# Output of a DFT surrogate for possibly hypothetical materials

Calculations on the W host with Cd solute at T = 900 K with ML-r²SCAN yield a GB segregation free energy of -1.41 eV.
With ML-r²SCAN+rVV10 with HSE06 band edges, we obtain for I-42d AgInSe2(101) on Fm-3m LiF(100) a VBO (film − the substrate) of 4.42 eV.
Calculations on amorphous SiO2 with a GaPt metal gate with ML-r²SCAN (remark: a learned potential made the glass) yield a W_sep (unrelaxed) of 0.18 J m⁻².
With ML-r²SCAN, we obtain for the (10-11) face of Cs2ThF6 in P321 (from the bulk band edges) an ionisation energy of 8.34 eV.
Calculations on LiZnN (110) [F-43m] covered by PtGe (001) [Pnma] with ML-r²SCAN+rVV10 (remark: this method failed a lab check) yield a work of separation (WoS) of 1.79 J m⁻².
With ML-r²SCAN+rVV10 with HSE06 band edges, we obtain for a Bi3Se4 (0001) [R-3m] contact on NaF (100) [Fm-3m] (remark: this method failed a lab check) an n-type SBH of 5.00 eV.
With ML-r²SCAN+rVV10 on a learned potential's paths, we obtain for Br migration by the interstitial mechanism in CsHIBr in Pm (charge: -1, path: the easiest) an E_mig of 0.18 eV.
Calculations on a neutral manganese vacancy in Y2MnPd in Fm-3m (Mn-rich) with ML-r²SCAN yield a ΔEf of 0.40 eV.